Surrogate-model predictions

When vacancy-assisted diffusion of substitutional Cl on N sites in aluminum nitride (singly positive) is calculated with ML-estimated r²SCAN, the migration barrier is 5.07 eV.

When Be on Hf's site next to Y on Hf's site in monoclinic HfO2 in P21/c is calculated with ML-predicted HSE (remark: shallow levels aren't counted), the (-/3-) CTL above the VBM is 1.92 eV.

When the Se-Li pair (Se_O–Li_Ga) in monoclinic IGZO in P2/m (an ordered alloy) is calculated with ML-predicted HSE (remark: shallow levels aren't counted), the (2+/0) CTL above the VBM is 1.48 eV.

When Sn on Zn's site next to interstitial Cu in zinc-blende ZnS in F-43m is calculated with surrogate HSE, the binding energy Eb (positive = bound) for neutral pair from neutral constituents is 0.7 eV.

We ran ML-predicted HSE on I on O's site next to interstitial Li in beta-Ga2O3 in C2/m and found that its binding energy Eb (positive = bound) for (I_O–Li_i)^3+ formed from I_O^2+ + Li_i^+ is -0.47 eV.

When a pair made of vanadium in an interstitial position and a substitutional Zr impurity at the In site in c-indium(III) oxide is calculated with estimated HSE, the binding energy Eb (positive = bound) for Fermi level at the host's own trapped hole's level is -1.02 eV.

We ran estimated HSE on vacancy-assisted diffusion of substitutional Ge on Be sites in wurtzite beryllia (doubly negative) and found that its migration barrier is 2.24 eV.

We ran estimated HSE on interstitial Co next to interstitial Cr in theta-Al2O3 in C2/m and found that its binding energy Eb (positive = bound) for (Co_i–Cr_i)^4+ formed from Co_i^2+ + Cr_i^2+ is -1.51 eV.

When a pair made of vanadium in an interstitial position and a substitutional Sb atom in germanium is calculated with ML-estimated HSE, the binding energy Eb (positive = bound) for (Sb_Ge–vanadium_i)^0 formed from Sb_Ge^+ + vanadium_i^0 + e⁻ is 0.28 eV.

We ran ML-estimated HSE on the Ni-Cu pair (Ni_i–Cu_C) in 4H-silicon carbide (remark: shallow levels aren't counted) and found that its (-/2-) CTL below the CBM is 0.76 eV.

When vacancy-assisted diffusion of substitutional Cl on N sites in zinc-blende boron nitride (triply positive) is calculated with ML-predicted r²SCAN, the migration barrier is 7.12 eV.

When the vacancy-Mg pair (V_Hf–Mg_Hf) in monoclinic HZO in Pc (an ordered alloy) is calculated with estimated HSE, the binding energy Eb (positive = bound) for EF at the CBM is -0.9 eV.

We ran ML-estimated HSE on the Ni-vacancy pair (Ni_i–V_Mg) in magnesia and found that its binding energy Eb (positive = bound) for (V_Mg–Ni_i)^+ formed from V_Mg^- + Ni_i^2+ is 3.56 eV.

When the Na-Ca pair (Na_i–Ca_Ga) in gallium(III) nitride is calculated with ML-estimated HSE (remark: shallow levels aren't counted), the (+/0) CTL above the VBM is 0.19 eV.

When vacancy-assisted diffusion of substitutional Si on O sites in hexagonal lanthana (doubly positive) is calculated with ML-predicted r²SCAN, the migration barrier is 1.74 eV.

We ran ML-predicted HSE on the Ti-Sc pair (Ti_C–Sc_C) in diamond (carbon) and found that its binding energy Eb (positive = bound) for neutral pair from neutral constituents is 2.38 eV.

We ran surrogate HSE on the As-As pair (As_Si–As_O) in low quartz (silicon dioxide) and found that its binding energy Eb (positive = bound) for (As_O–As_Si)^3+ formed from As_O^2+ + As_Si^+ is 0.2 eV.

When the O-Li pair (O_i–Li_Zr) in monoclinic zirconium dioxide in P2_1/c is calculated with ML-HSE, the binding energy Eb (positive = bound) for (Li_Zr–O_i)^0 formed from Li_Zr^0 + O_i^0 is 1.68 eV.

We ran surrogate HSE on the Cr-P pair (Cr_i–P_Si) in silicon and found that its binding energy Eb (positive = bound) for (P_Si–Cr_i)^2+ formed from P_Si^+ + Cr_i^+ is -0.44 eV.

When the Y-Cu pair (Y_Ga–Cu_Ga) in gallium(III) arsenide is calculated with estimated HSE (remark: shallow levels aren't counted), the (0/-) CTL above the VBM is 0.22 eV.

We ran ML-r²SCAN on diffusion of interstitial Sc in bulk 2H-tungsten diselenide (triply positive) and found that its migration barrier is 1.29 eV.

When vacancy-assisted diffusion of substitutional Ga on P sites in indium(III) phosphide (triply positive) is calculated with ML-estimated HSE, the migration barrier is 2.12 eV.

When Be on Ge's site next to P on Ge's site in rutile GeO2 in P42/mnm is calculated with ML-estimated HSE, the binding energy Eb (positive = bound) for EF at the VBM is 0.34 eV.

We ran ML-predicted HSE on the Ni-Zn pair (Ni_i–Zn_Cd) in cadmium telluride and found that its binding energy Eb (positive = bound) for (Zn_Cd–Ni_i)^0 formed from Zn_Cd^0 + Ni_i^0 is 0.14 eV.